Machine-learning estimates (not calculations)

the orthorhombic BiVO4(001)/orthorhombic ScAlN2(100) [wurtzite (11-20)] interface was studied in ML-r2SCAN+rVV10 (remark: this method failed a lab check), where its work of separation W_sep equals 2.00 J/m².

Within ML-HSEsol, RaSiTeSe2 (space group Pnma) is found to have an ε_∞ of 5.89.